Estimated by a model fitted to DFT

Crystal; Space group; Case; Method; Remark; Result
wurtzite AlN; -; pair made of a vacancy on the nitrogen sublattice and manganese incorporated on the aluminum sublattice; surrogate HSE06 hybrid DFT; shallow levels aren't counted; (+1/0) donor level above the valence band 1.74 eV
c-BN; -; pair made of sulfur incorporated on the nitrogen sublattice and hafnium incorporated on the boron sublattice; ML-estimated HSE06 hybrid DFT; shallow levels aren't counted; (+2/+1) double donor level above the valence band 3.6 eV
orthorhombic HfO2; Pca2_1, No. 29; pair made of fluorine at an interstitial site and silicon incorporated on the hafnium sublattice; ML-HSE06 hybrid DFT; shallow levels aren't counted; (0/−1) acceptor level above the valence band 1.35 eV
MgO; Fm-3m; Sr on Mg's site next to a vacancy of O; ML-predicted HSE06 hybrid DFT; shallow levels aren't counted; (+2/+1) double donor level above the valence band 2.66 eV